Within ML-r²SCAN with HSE06 band edges, O on N's site in YIn3N4 (space group I4) (in the growth that favours it most) (remark: further charges may be stable) is found to have an energy of defect formation with the Fermi level at the gap centre of -0.5 eV.

Within ML-r²SCAN+rVV10 with HSE06 band edges, hydrogen in an interstitial position in Cd$_2$SeS (space group P$\bar{4}$m2) (under the most favorable growth conditions for the defect) (remark: further charges may be stable) is found to have an energy of defect formation with the Fermi level at the gap centre of 1.2 eV.

Within ML-r²SCAN+rVV10 with HSE06 band edges, tin substituting for manganese in Mn$_4$Te$_3$Se (space group P$\bar{4}$3m) (under the most favorable growth conditions for the defect) (remark: further charges may be stable) is found to have an energy of defect formation with the Fermi level at the gap centre of 1.1 eV.

Within ML-r²SCAN with HSE06 band edges, manganese substituting for zinc in zinc beryllium sulfide (Zn$_4$BeS$_5$) (space group I$\bar{4}$m2) (under the most favorable growth conditions for the defect) (remark: further charges may be stable) is found to have an energy of defect formation with the Fermi level at the gap centre of 0.0 eV.

An arsenic antisite on the sulfur site in GaCd$_2$AlAs$_2$S$_2$ (space group R3m) (under the most favorable growth conditions for the defect) was studied in ML-r²SCAN+rVV10 with HSE06 band edges (remark: further charges may be stable), where its energy of defect formation with the Fermi level at the gap centre equals 0.2 eV.

Manganese substituting for iodine in I$_2$SSe$_2$ (space group R3m) (under the most favorable growth conditions for the defect) was studied in ML-r²SCAN+rVV10 with HSE06 band edges (remark: further charges may be stable), where its energy of defect formation with the Fermi level at the gap centre equals 1.1 eV.

Within an ML model of the study of a defect (r²SCAN, against HSE06's band edges, with one trapped carrier's self-interaction removed), Mg on Y's site in Y4HfNb2O12 (space group C2/m) (remark: further charges may be stable) is found to have an energy of formation of the defect with the Fermi energy at the gap centre, in the growth limit that favours it of 0.5 eV.

Scandium substituting for yttrium in potassium lanthanum yttrium sulfide (K$_4$La$_3$YS$_8$) (space group R$\bar{3}$m) (under the most favorable growth conditions for the defect) was studied in ML-r²SCAN+rVV10 with HSE06 band edges (remark: further charges may be stable), where its energy of defect formation with the Fermi level at the gap centre equals 0.2 eV.

Within ML-r²SCAN with HSE06 band edges, the arsenic vacancy in Ca$_{12}$Sr$_8$Te$_5$As$_{10}$ (space group Fd$\bar{3}$m) (under the most favorable growth conditions for the defect) (remark: further charges may be stable) is found to have an energy of defect formation with the Fermi level at the gap centre of 0.6 eV.

Within ML-r²SCAN with HSE06 band edges, Sc on Ho's site in HoSc3Se6 (space group P21/m) (in the growth that favours it most) (remark: further charges may be stable) is found to have an energy of defect formation with the Fermi level at the gap centre of 0.2 eV.

Aluminum substituting for zinc in zinc pyrophosphate (space group C2/m) (under the most favorable growth conditions for the defect) was studied in ML-r²SCAN with HSE06 band edges (remark: further charges may be stable), where its energy of defect formation with the Fermi level at the gap centre equals 0.1 eV.

Silicon substituting for aluminum in barium aluminum antimonide (Ba$_3$Al$_3$Sb$_5$) (space group R$\bar{3}$c) (under the most favorable growth conditions for the defect) was studied in ML-r²SCAN+rVV10 with HSE06 band edges (remark: further charges may be stable), where its energy of defect formation with the Fermi level at the gap centre equals 0.8 eV.

Interstitial H in C24H8 (space group Cmc21) (in the growth that favours it most) was studied in ML-r²SCAN with HSE06 band edges (remark: further charges may be stable), where its energy of defect formation with the Fermi level at the gap centre equals 2.6 eV.

Within ML-r²SCAN with HSE06 band edges, carbon substituting for oxygen in natrotantite (Ta$_4$Na$_2$O$_{11}$) (under the most favorable growth conditions for the defect) (remark: further charges may be stable) is found to have an energy of defect formation with the Fermi level at the gap centre of 2.4 eV.

Within an ML model of the study of a defect (r²SCAN+rVV10, against HSE06's band edges), interstitial Sr in TiS3 (space group P21/m) (remark: further charges may be stable) is found to have an energy of formation of the defect with the Fermi energy at the gap centre, in the growth limit that favours it of 3.3 eV.

The sulfur vacancy in magnesium cadmium zinc sulfide (MgCd$_{11}$Zn$_4$S$_{16}$) (space group I$\bar{4}$2m) (under the most favorable growth conditions for the defect) was studied in ML-r²SCAN+rVV10 with HSE06 band edges (remark: further charges may be stable), where its energy of defect formation with the Fermi level at the gap centre equals 1.3 eV.

Within ML-r²SCAN+rVV10 with HSE06 band edges, silicon substituting for arsenic in ScAs$_3$S$_6$ (space group P2$_1$/m) (under the most favorable growth conditions for the defect) (remark: further charges may be stable) is found to have an energy of defect formation with the Fermi level at the gap centre of 1.1 eV.

Within ML-r²SCAN+rVV10 with HSE06 band edges, As on Te's site in GaTe (space group C2/m) (in the growth that favours it most) (remark: further charges may be stable) is found to have an energy of defect formation with the Fermi level at the gap centre of 0.3 eV.

Nitrogen substituting for sulfur in Ga$_2$Cu$_2$Te$_3$S (space group C2) (under the most favorable growth conditions for the defect) was studied in ML-r²SCAN+rVV10 with HSE06 band edges (remark: further charges may be stable), where its energy of defect formation with the Fermi level at the gap centre equals 1.5 eV.

Within ML-r²SCAN with HSE06 band edges, P on Ge's site in Al4GeO8 (space group Pnma) (in the growth that favours it most) (remark: further charges may be stable) is found to have an energy of defect formation with the Fermi level at the gap centre of 0.4 eV.

The arsenic vacancy in lanthanum diarsenide (space group Cc) (under the most favorable growth conditions for the defect) was studied in ML-r²SCAN with HSE06 band edges (remark: further charges may be stable), where its energy of defect formation with the Fermi level at the gap centre equals 1.2 eV.

Chlorine in an interstitial position in silver magnesium aluminum telluride (AgMg$_2$AlTe$_4$) (space group I$\bar{4}$2m) was studied in an ML model of the study of a defect (r²SCAN+rVV10, against HSE06's band edges) (remark: further charges may be stable), where its energy of formation of the defect with the Fermi energy at the gap centre, in the growth limit that favours it equals 1.8 eV.

A tungsten antisite on the thulium site in thulium tungsten oxide (Tm$_2$WO$_6$) (space group P4$_2$/mnm) (under the most favorable growth conditions for the defect) was studied in ML-r²SCAN with HSE06 band edges (remark: further charges may be stable), where its energy of defect formation with the Fermi level at the gap centre equals -1.8 eV.

Within an ML model of the study of a defect (r²SCAN, against HSE06's band edges), interstitial H in Cu2CdSnSeS3 (space group Cm) (remark: further charges may be stable) is found to have an energy of formation of the defect with the Fermi energy at the gap centre, in the growth limit that favours it of 1.3 eV.